We used a machine-learned model to estimate what the named method would give for every value below; these are not calculations or measurements. Some random noise has been added.

For the Zn_i defect in the interfacial region of YGe (CrB type)/Si(110) (remark: an idealized interface), we find the surrogate r2SCAN bulk-to-interface transfer energy (dopant energy at the best interface site minus that in the semiconductor) to be -2.3 eV.
Surrogate HSE06 defect-pair binding energy (all species neutral, positive for attraction) for the Au interstitial in the first coordination shell of substitutional Zn in Ge (Fd-3m): 1.17 eV.
The short answer is that the surrogate HSE06 defect binding energy (pair and separate parts all uncharged, positive means bound) for interstitial Cu immediately neighbouring interstitial Ru in silicon is 0.59 eV.
Q: What is the surrogate HSE06 defect-pair binding energy (all species neutral, positive for attraction) for Ni substituting for Ge paired with interstitial vanadium at nearest-neighbour distance in SiGe, ordered as zinc blende (the real alloy is random)? A: 1.93 eV.
Result for the Cl interstitial added to a monovacancy with one S substituted in its first shell in Si (Fd-3m), surrogate HSE06 level, interstitial binding energy (relative to the existing neutral cluster and a distant neutral interstitial, positive if bound): 3.8 eV.
Entry for Ga occupying one Ge site in the interfacial region of TaPd3 (relaxed from COD 1523443)/Ge(001) (remark: an idealized interface): surrogate r2SCAN interfacial segregation energy (energy at the preferred interface site, taking the semiconductor interior as zero) = about -0.92 eV.
Using surrogate HSE06, we find that the pairwise binding energy for substitutional Ba on the Ge site and the P_O substitutional defect in adjacent positions in the GeO2 (P42/mnm) lattice (remark: all defects neutral) is 5.0 eV.
In the surrogate HSE06 description of Sr occupying one Si site immediately neighbouring the Sr_Si substitutional defect in SiGe, ordered as zinc blende (the real alloy is random), the neutral-pair binding energy (positive when the pair is more stable than its separate neutral parts) is about 1.4 eV.
Next is the S vacancy and a single Ni interstitial in adjacent positions in the bulk 2H-MoS2 lattice, where surrogate HSE06 puts the complex binding energy (sum of the two neutral formation energies minus that of the neutral pair) at 0.82 eV.
Question: For Cu(111) on LaScO3(100) (orthorhombic perovskite structure) with an amount of N equivalent to 0.46 ML trapped beneath the film (remark: not checked against measurements), what is the separation energy per unit area (after relaxation, impurity kept on the side that minimizes the energy) in surrogate r2SCAN? Answer: 0.03 J/m2.
Note on an overlayer of Sn(100) on Ta-ended TaB2(0001) (aluminium diboride structure) with 6.1 atoms/nm² of Ti at the buried interface (remark: not checked against measurements): relaxed work of adhesion with surrogate r2SCAN is 3.3 J/m2.
If you need the segregation energy (best interface site versus semiconductor bulk, negative values favour pile-up) for an extra Ti atom between lattice sites at the junction of Pt (fcc) and Si(110) (remark: an idealized interface), surrogate r2SCAN gives -2.4 eV.
Question: For monazite-type LaPO4(010) covered first with Mn at 1/2 monolayer coverage and then with Rh(111) (remark: not checked against measurements), what is the relaxed work of separation (cost per unit area of detaching the film, with the impurity on the more favourable face) in surrogate r2SCAN? Answer: 0.4 J/m2.
Q: What is the surrogate r2SCAN+rVV10 work of separation (relaxed, with the impurity staying on whichever surface gives the lower energy) for Zn(0001)/SiO2(100) (rutile structure) with 3.6 S atoms per square nanometre between film and substrate (remark: this method failed a lab check: a work of adhesion's change between two substrates)? A: 0.30 J/m².
Evaluating the film-substrate work of separation (including relaxation, with the impurity remaining on the surface where it is more stable) for Ir(001) on Ga2O3(11-20) (corundum structure) with 0.45 ML of O between them (remark: this method failed a lab check: a work of adhesion's change between two substrates) with surrogate r2SCAN+rVV10 gives 1.74 J/m².
For Ni(001) on N-ended TaN(11-21) (ε-TaN structure) with O impurities at 1.1e15 cm⁻² where the two meet (remark: this method has passed no lab check, and failed one on pairs that react), the surrogate r2SCAN+rVV10 relaxed work of adhesion is 0.99 J/m2.
Turning to the Zn_Si substitutional defect in the interfacial region of CrGe/Si(111) (remark: an idealized interface), the surrogate r2SCAN segregation energy amounts to -2.2 eV.
In surrogate HSE06, the binding energy (neutral pair relative to its separate neutral parts, positive if bound) associated with a defect pair in Si (Fd-3m) with Mo on the Si sublattice next to the Pt_i defect is 1.48 eV.
